Surrogate-model predictions

1. P63/mmc Nb2GaC(0001) on Pm-3m RuAl(100): surrogate r2SCAN+rVV10 ideal work of separation (W_sep) 6.14 J/m^2
2. Li(110) [Im-3m]/GdNbO4(110) [C2/c] junction: surrogate r2SCAN+rVV10 (remark: this method failed a lab check: work of separation) ideal work of separation (W_sep) 1.56 J/m^2
3. Mg2Sn(111) [Fm-3m]/SrO2(001) [I4/mmm] junction: surrogate r2SCAN+rVV10 ideal work of separation (W_sep) 1.29 J/m^2
4. KNbO3(010) [Amm2]/Cu3NbS4(110) [P-43m] junction: surrogate r2SCAN+rVV10 ideal work of separation (W_sep) 1.05 J/m^2
5. Fe(110) bonded to TiO2(101) (anatase structure): surrogate r2SCAN+rVV10 (remark: this method failed a lab check: a work of adhesion's change between two substrates) separation work 1.5 J/m^2
6. I4/mmm Tb2O2Te(103) on F-43m CuBr(110): surrogate r2SCAN+rVV10 ideal work of separation (W_sep) 0.76 J/m^2
7. KH(100) [Fm-3m]/Ga2AsP(001) [P-4m2] [zincblende (100)] junction: surrogate r2SCAN+rVV10 ideal work of separation (W_sep) 0.84 J/m^2
8. MnTe(10-12) [P63/mmc]/Pr2O2S(01-11) [P-3m1] junction: surrogate r2SCAN+rVV10 ideal work of separation (W_sep) 0.59 J/m^2
9. MgGeP2(101) [I-42d]/Na3AgO2(110) [Ibam] junction: surrogate r2SCAN+rVV10 ideal work of separation (W_sep) 1.56 J/m^2
10. NbP(001) [I41md]/Nb4O5(101) [P42/nmc] junction: surrogate r2SCAN+rVV10 ideal work of separation (W_sep) 3.18 J/m^2
11. MoP(10-10) [P-6m2]/AuZn(111) [Pm-3m] junction: surrogate r2SCAN+rVV10 ideal work of separation (W_sep) 1.82 J/m^2
12. InGaSb2(100) [P-4m2] [zincblende (110)]/Cu2HgSiTe4(001) [I-42m] junction: surrogate r2SCAN+rVV10 ideal work of separation (W_sep) 0.46 J/m^2
13. Pd16S7(110) [I-43m]/Zr(10-11) [P63/mmc] junction: surrogate r2SCAN+rVV10 ideal work of separation (W_sep) 4.43 J/m^2
14. Sn(110) [I41/amd]/HoHg(110) [Pm-3m] junction: surrogate r2SCAN+rVV10 ideal work of separation (W_sep) 1.84 J/m^2
15. FeCo(110) [Pm-3m]/ScTe(10-10) [P63/mmc] junction: surrogate r2SCAN+rVV10 ideal work of separation (W_sep) 1.44 J/m^2
16. TiRu(111) [Pm-3m]/FeNi3(111) [Pm-3m] junction: surrogate r2SCAN+rVV10 ideal work of separation (W_sep) 4.31 J/m^2
17. TiSi2(010) [Cmcm]/ZrGe(001) [Pnma] junction: surrogate r2SCAN+rVV10 ideal work of separation (W_sep) 2.73 J/m^2
18. Ti2AlN(0001) [P63/mmc]/ZnGa2O4(111) [Fd-3m] junction: surrogate r2SCAN+rVV10 (remark: this method failed a lab check: work of separation) ideal work of separation (W_sep) 3.71 J/m^2
19. YGa2(10-11) [P6/mmm]/PrScO3(001) [Pnma] junction: surrogate r2SCAN+rVV10 (remark: this method failed a lab check: work of separation) ideal work of separation (W_sep) 1.49 J/m^2
20. Pt3Sn(111) on ZnF2(110) (rutile structure): surrogate r2SCAN+rVV10 (remark: this method failed a lab check: a work of adhesion's change between two substrates) separation work 0.77 J/m^2
21. I4/mcm Mo5Si3(100) on Fm-3m Ni(100): surrogate r2SCAN+rVV10 ideal work of separation (W_sep) 5.1 J/m^2
22. NbB2(0001) [P6/mmm]/IrGe4(0001) [P3121] junction: surrogate r2SCAN+rVV10 ideal work of separation (W_sep) 4.17 J/m^2
23. R-3m RbDyO2(0001) on Pnma LaYO3(110): surrogate r2SCAN+rVV10 ideal work of separation (W_sep) 0.73 J/m^2
24. AuSn(10-10) [P63/mmc]/Pd3Te2(021) [Cmcm] junction: surrogate r2SCAN+rVV10 ideal work of separation (W_sep) 1.74 J/m^2